ML estimates for known or invented materials (not calculations).

compound	functional	remark	threshold shift [V]
a-SiO₂/TmO_x/a-HfO₂ (10.9×10¹⁴ Tm atoms/cm² in the interlayer)	ML-r2SCAN	a learned potential made the glass; this method failed a lab check; the HfO2 is largely crystalline	-0.244